Rough figures, taken from calculations and perturbed at random.

This section concerns an amorphous Ti0.50Si0.50 contact on Si (sample 6) with As in place of the Si atom at site 1 in the film (adjacent to 2 Ti and 4 Si), whose n-SBH change in approximate HSE06 + spin-orbit coupling is about -0.09 eV.
Using approximate r²SCAN (VASP, relaxed, cells: 2), we find that the n-SBH change for an amorphous Ti0.62(Si,Ge)0.38 contact on Si0.5Ge0.5 (sample 1) with P in place of the plane-1 Si atom at site 3 (adjacent to 2 Ti, 1 Ge and 2 Si) is -0.1 eV.
The n-SBH change that approximate r²SCAN (VASP, relaxed) assigns to B for Si in the film (site 4, with 3 Ti, 2 Ge and 2 Si as neighbours) at a contact of amorphous Ti0.50(Si,Ge)0.50 on Si0.5Ge0.5, sample 4 is about -0.12 eV.
This section concerns Si-site In at the junction of amorphous Ni0.50(Si,Ge)0.50 with Si0.5Ge0.5 (sample no. 3, layer 3, site no. 1, local environment: 1 Ge, 3 Si), whose n-SBH change in approximate r²SCAN (VASP, relaxed, spin orbit: False) is about 0.3 eV.
The value we adopt for the approximate r²SCAN (VASP, unrelaxed, k points: 2) n-SBH change of B substituting for Si in plane 3 (site 4, 4 Si neighbors) at the a-Ti0.50Si0.50/Si interface, sample 14 is about 0.3 eV.
The table lists the approximate r²SCAN (VASP, unrelaxed, k points: 3) n-SBH change for Al for Si in plane 5 (site 3, with 4 Si as neighbours) at a contact of amorphous Ti0.50Si0.50 on Si, wide sample 3 as about 0.50 eV.
Density functional theory with approximate r²SCAN (VASP, relaxed, force limit: 0.01) puts the n-SBH change for Si-site Ga at the junction of amorphous Ti0.33(Si,Ge)0.67 with Si0.5Ge0.5 (sample no. 2, layer 2, site no. 1, local environment: 2 Ge, 2 Si) at about 0.5 eV.
